{"compound": "SnSb2O6", "space_group": "C2/c", "method": "ML-r2SCAN", "average LTC at 300 K excluding isotope scattering, from r2SCAN Boltzmann transport calculations [W/(m·K)]": 4.0}
{"compound": "SrNiAs2O7", "space_group": "I-42m", "system": "evaluated at temperature T = 300 K", "method": "ML-r²SCAN+U", "isotopically pure lattice thermal conductivity [W/(m·K)]": 2.22}
{"compound": "Cs2Na3H5", "space_group": "C2/m", "system": "evaluated at temperature T = 300 K", "method": "ML-r2SCAN", "isotopically pure lattice thermal conductivity [W/(m·K)]": 1.31}
{"compound": "LiIn4AlS8", "space_group": "F-43m", "system": "evaluated at temperature T = 300 K", "method": "ML-r2SCAN", "isotopically pure lattice thermal conductivity [W/(m·K)]": 4.8}
{"compound": "In3AlS4", "space_group": "P6_3mc", "system": "evaluated at temperature T = 300 K", "method": "ML-r²SCAN+rVV10", "isotopically pure lattice thermal conductivity [W/(m·K)]": 9.1}
{"compound": "Rb2ZnO2", "space_group": "P1", "method": "ML-r2SCAN", "average LTC at 300 K excluding isotope scattering, from r2SCAN Boltzmann transport calculations [W/(m·K)]": 0.91}
{"compound": "KTaS3", "space_group": "Pnma", "method": "ML-r2SCAN", "average LTC at 300 K excluding isotope scattering, from r2SCAN Boltzmann transport calculations [W/(m·K)]": 1.30}
{"compound": "NZP-type SrZr4(PO4)6", "system": "evaluated at temperature T = 300 K", "method": "ML-r2SCAN", "isotopically pure lattice thermal conductivity [W/(m·K)]": 0.95}